{"compound": "hexagonal IrRh₇Se₂₀", "space_group": "P6₃mc, No. 186", "method": "ML-r²SCAN+rVV10", "formation energy [eV/atom]": -0.39}
{"compound": "tetragonal Zn₃CrO₆", "space_group": "P4̄2₁m, No. 113", "method": "ML-r²SCAN+U", "G [GPa]": 33.0}
{"compound": "monoclinic Gd₉Bi₄SbS₂₂", "space_group": "P2₁, No. 4", "method": "ML-r²SCAN", "remark": "without LO-TO splitting", "maximum zone-center phonon frequency (no LO-TO splitting) [1/cm]": 352}
{"compound": "hexagonal CuVSi₂N₄", "space_group": "P6₃/mmc, No. 194", "method": "ML-r²SCAN+rVV10", "B_0 [GPa]": 217}
{"compound": "orthorhombic Rh₅AgIn₆", "space_group": "Pmmm, No. 47", "method": "an ML model of the bands' velocities (r²SCAN, with PBEsol's spin-orbit correction)", "r2SCAN plasma frequency [eV]": 4.37}
{"compound": "tetragonal YB₄(001)/cubic TaN(100)", "method": "ML-r²SCAN+rVV10", "remark": "this method failed a lab check", "work per unit area to separate the interface into two free surfaces [J m⁻²]": 2.95}
{"compound": "amorphous Al₀.₃₄Si₀.₃₃Ge₀.₁₇B₀.₁₆O₁.₇₅", "method": "ML-r²SCAN+rVV10", "remark": "a learned potential made the glass", "modulus of elasticity [GPa]": 67}
{"compound": "HgZnSe (Hg content 6.25%)/GaP heterojunction on a (001) ZnS₀.₇₅Te₀.₂₅ substrate", "method": "ML-HSE06 with spin–orbit coupling", "remark": "this method failed a lab check", "conduction band step from Hg₀.₀₆₂₅Zn₀.₉₃₇₅Se to GaP [eV]": 0.17}
{"compound": "monoclinic CaGeS₂", "space_group": "P2₁/m, No. 11", "method": "ML-r²SCAN+rVV10", "B_0 [GPa]": 52}
{"compound": "cubic Hf₃SnO₈", "space_group": "P4̄3m, No. 215", "method": "ML-GGA-PBEsol", "estimated band gap [eV]": 4.05}
{"compound": "orthorhombic SrNdO(BO₃)", "space_group": "Pnma, No. 62", "system": "interstitial Sr diffusion, ion charge: 2, path: the easiest", "method": "ML-r²SCAN on a learned potential's paths", "diffusion energy barrier [eV]": 0.46}
{"compound": "Mg in the Ag matrix (T = 400 K)", "method": "ML-r²SCAN", "ΔG_seg at grain boundaries [eV]": -0.16}
{"compound": "SrAl2SnO6", "space_group": "R-3", "system": "at 300 K", "method": "ML-r²SCAN", "κ_lat without phonon-isotope scattering [W/(m·K)]": 9.4}
{"compound": "Ti₀.₉Sc₀.₁O₁.₉₅/ML MoS₂ insulator-semiconductor interface", "method": "ML-r²SCAN with hybrid band edges", "remark": "a learned potential made the glass; this method failed a lab check", "conduction band offset (barrier for electrons) [eV]": 0.54}
{"compound": "tetragonal TaO(PO₄)", "system": "vacancy on the P sublattice (V_P)", "method": "ML-HSE06", "remark": "further charges may be stable", "transition level ε(+/0) measured from the VBM [eV]": 2.16}
{"compound": "tetragonal LiBaAl₃N₄ (100)", "space_group": "P4₂/m, No. 84", "method": "ML-r²SCAN", "ionization potential [eV]": 2.05}